Machine-learning estimates, not calculations

formula, space group, case, theory, remark, result
monoclinic ZrO2, -, nearest-neighbour pair of C at a site normally held by O and an interstitial Cr atom, ML-HSE06, -, equilibrium binding energy at the host's own trapped hole's level -3.21 eV
rock-salt MgO, -, Na_Mg-Fe_i complex, estimated HSE06, -, binding energy (positive if they attract) (Na_Mg(-1) + Fe_i(+1) → Na_Mg–Fe_i(0)) 0.65 eV
baddeleyite-type HfO2, -, single Ti atom replacing Hf adjacent to the Li_Hf substitutional defect, estimated HSE06, shallow levels aren't counted, position of the +1/0 level above the VBM 0.67 eV
HfZrO4, Pc, "nearest-neighbor pair of germanium replacing a hafnium atom and a calcium atom occupying a zirconium site, an ordered alloy", estimated HSE06, -, binding energy (positive if they attract) (Ca_Zr(-2) + Ge_Hf(-2) → Ca_Zr–Ge_Hf(-4)) -0.32 eV